Learned estimates of DFT results for possibly hypothetical materials:

1. Cu2CdTiTe4 (space group P-42m), (001) surface, from the bulk band edges: ML-r²SCAN E_vac − E_CBM 3.74 eV
2. Er₂SiO₄Se (space group I-42m, tetragonal): ML-r²SCAN cv at 298 K 0.298 J/(g K)
3. LiInSbCl6 (space group P-31c): ML-r²SCAN+rVV10 energy of formation including the spin-orbit interaction -1.28 eV per atom
4. MnCdI₂O₇ (space group P2₁/c, monoclinic): ML-r²SCAN+U μ_0M_s 0.002 T